MnMoSi₂N₄F₂ (Cm), (100) surface; ML-r2SCAN+rVV10; surface energy per unit area 0.37 J/m²
cesium bismuthide (Cs₃Bi) (P6₃/mmc), (10-11) surface; ML-r2SCAN+rVV10; surface energy per unit area 0.23 J/m²
Sr₆Mg₂₃In (Fm-3m), (311) surface; ML-r2SCAN; surface energy per unit area 0.71 J/m²
Ca₂Ge₃As₃Rh₄Se₂ (C2/m), (10-1) surface; ML-r2SCAN; surface energy per unit area 0.82 J/m²
BaBe₂Ge₂ (I4/mmm), (001) surface; ML-r2SCAN; surface energy per unit area 0.74 J/m²
ZrTaTc₂ (Fm-3m), (331) surface; ML-r2SCAN; surface energy per unit area 2.93 J/m²
DySc₂In₂AgW₃ (P-62m), (21-31) surface; ML-LDA; surface energy per unit area 1.83 J/m²
ScNb₆Sn₆ (P6/mmm), (11-22) surface; ML-r2SCAN; surface energy per unit area 1.57 J/m²
KTaLa₂O₆ (Pa-3), (201) surface; ML-r2SCAN+U; surface energy per unit area 0.90 J/m²
YSc₄Cu₅ (P4/mmm), (114) surface; ML-r2SCAN; surface energy per unit area 1.45 J/m²
Y₅Ta₂ (C2/c), (110) surface; ML-r2SCAN; surface energy per unit area 1.20 J/m²
RbCe₂Se₃ (P6₃/mmc), (10-11) surface; ML-r2SCAN+rVV10; surface energy per unit area 0.64 J/m²